Surrogate-model predictions

tetragonal MnPd(001) covered by NaCl-type TbAs(100); estimated r2SCAN+rVV10; separation work: 3.19 J m⁻²
tetragonal Ca3BN3(110) covered by tetragonal ZrH2(112); estimated r2SCAN+rVV10 (remark: this method failed a lab check: work of separation); separation work: 1.49 J m⁻²
cubic V3Sb(110) covered by bcc Cr(100); estimated r2SCAN+rVV10; separation work: 4.2 J m⁻²
A15 Nb3Au(100) covered by tetragonal BaNb4O6(001); estimated r2SCAN+rVV10; separation work: 2.06 J m⁻²
cubic Si(111) covered by cubic Mo3Ge(111); estimated r2SCAN+rVV10 (remark: this method failed a lab check: work of separation); separation work: 4.2 J m⁻²
tetragonal Sr4P2O(110) covered by fcc Cu(100); estimated r2SCAN+rVV10 (remark: this method failed a lab check: work of separation); separation work: 0.98 J m⁻²
orthorhombic Ca2SnO4(010) covered by orthorhombic ScAlN2(100) [wurtzite (11-20)]; estimated r2SCAN+rVV10; separation work: 1.72 J m⁻²
Pm-3m TbZn(110) on P-4m2 InGaAs2(100) [zincblende (110)]; estimated r2SCAN+rVV10 (remark: this method failed a lab check: work of separation); separation work: 1.81 J m⁻²
Zn(0001) on Mo5Si3(101) (W5Si3 structure); estimated r2SCAN+rVV10 (remark: this method has passed no lab check, and failed one on pairs that react); ideal work of separation (W_sep): 2.76 J m⁻²
cubic AlSb(100) covered by cubic YSe(100); estimated r2SCAN+rVV10 (remark: this method failed a lab check: work of separation); separation work: 1.15 J m⁻²
cubic BN(110) covered by orthorhombic BaCl2(001); estimated r2SCAN+rVV10; separation work: 0.33 J m⁻²
sulvanite-type Cu3TaTe4(100) covered by cubic FeCo(110); estimated r2SCAN+rVV10 (remark: this method failed a lab check: work of separation); separation work: 1.69 J m⁻²
tetragonal MgH2(101) covered by tetragonal MoSi2(001); estimated r2SCAN+rVV10 (remark: this method failed a lab check: work of separation); separation work: 1.38 J m⁻²
Pm-3m Sr3BiN(110) on P63/mmc LiO(11-20); estimated r2SCAN+rVV10; separation work: 1.56 J m⁻²
tetragonal Sm2O2Te(102) covered by L12 ScRh3(100); estimated r2SCAN+rVV10 (remark: this method failed a lab check: work of separation); separation work: 1.96 J m⁻²
cubic PbTiO3(110) covered by tetragonal ZnGeAs2(110); estimated r2SCAN+rVV10; separation work: 1.26 J m⁻²
orthorhombic TiSi(210) covered by tetragonal InBi(001); estimated r2SCAN+rVV10; separation work: 0.93 J m⁻²
orthorhombic YGe(001) covered by cubic MgAu(110); estimated r2SCAN+rVV10; separation work: 1.62 J m⁻²
Fm-3m Cu(100) on Fd-3m C(110); estimated r2SCAN+rVV10 (remark: this method failed a lab check: work of separation); separation work: 3.35 J m⁻²
Ir(111) deposited on TaC(001); estimated r2SCAN+rVV10 (remark: this method has passed no lab check, and failed one on pairs that react); ideal work of separation (W_sep): 3.62 J m⁻²
P4/nmm ZrS(001) on Cmc21 Bi2GeO5(100); estimated r2SCAN+rVV10 (remark: this method failed a lab check: work of separation); separation work: 1.29 J m⁻²
P6/mmm BaAg5(10-10) on P-31m Ta2N(11-2-1); estimated r2SCAN+rVV10; separation work: 2.26 J m⁻²
trigonal CuScS2(11-20) covered by cubic HfRu(110); estimated r2SCAN+rVV10 (remark: this method failed a lab check: work of separation); separation work: 2.15 J m⁻²
tetragonal Pt2Si(112) covered by bct In(001); estimated r2SCAN+rVV10; separation work: 2.4 J m⁻²